ML estimates for real and hypothetical materials (not first-principles results):

[ML-r²SCAN+rVV10] orthorhombic MgNb2O6 (010)/orthorhombic Ag2GeS3 (110) (remark: this method failed a lab check): work of separation per unit area = 0.63 J m-2
[ML-r²SCAN+rVV10] amorphous SiMgON (32.6 at.% Si, 5.8 at.% Mg, 43.2 at.% O and 18.5 at.% N) (remark: a learned potential made the glass): modulus of elasticity in tension = 120 GPa
[ML-r2SCAN] rhombohedral Ga2Ru3Ir (R-3m, no. 166), (0001) face: workfunction = 4.80 eV
[ML-r2SCAN] tetragonal Zr2Pt2Zn (P4/mbm, no. 127), (201) face: workfunction = 3.93 eV